Estimated by a model fitted to DFT

P63mc ZnO(11-20) on I-42d ZnSiAs2(100) | surrogate r2SCAN+rVV10 | work of separation W_sep 0.61 J/m²
Dy(10-11) (P63/mmc) deposited on BN(0001) (P63/mmc) | surrogate r2SCAN+rVV10 (remark: this method failed a lab check: work of separation) | work of separation W_sep 0.82 J/m²
Ti2O3(11-20) (R-3c) deposited on MgCN2(11-20) (R-3m) | surrogate r2SCAN+rVV10 (remark: this method failed a lab check: work of separation) | work of separation W_sep 0.89 J/m²
P63mc MoN(10-11) on Cmcm HfTe5(021) | surrogate r2SCAN+rVV10 | work of separation W_sep 1.36 J/m²
Re(10-11) (P63/mmc) deposited on HfB12(100) (Fm-3m) | surrogate r2SCAN+rVV10 | work of separation W_sep 5.45 J/m²
P4/nmm LaCuOS(101) on R-3m CaGa2As2(10-14) | surrogate r2SCAN+rVV10 | work of separation W_sep 1.29 J/m²
Pd(111) on top of TaSi2(10−11) | surrogate r2SCAN+rVV10 (remark: this method has passed no lab check, and failed one on pairs that react) | work of separation W_sep 4.27 J/m²
Fm-3m LiBr(100) on F-43m YNiBi(110) | surrogate r2SCAN+rVV10 | work of separation W_sep 0.49 J/m²
Fm-3m Al(110) on P3121 Te(10-10) | surrogate r2SCAN+rVV10 (remark: this method failed a lab check: work of separation) | work of separation W_sep 0.94 J/m²
Ni3C(01-12) (R-3c) deposited on SrSi6N8(100) (Imm2) | surrogate r2SCAN+rVV10 (remark: this method failed a lab check: work of separation) | work of separation W_sep 2.65 J/m²
Cu2GeSe3(010) (Cc) deposited on BaSiN2(010) (Cmce) | surrogate r2SCAN+rVV10 | work of separation W_sep 0.65 J/m²
P4/nmm HfSiS(001) on C2/c SrSiO3(11-1) | surrogate r2SCAN+rVV10 (remark: this method failed a lab check: work of separation) | work of separation W_sep 0.76 J/m²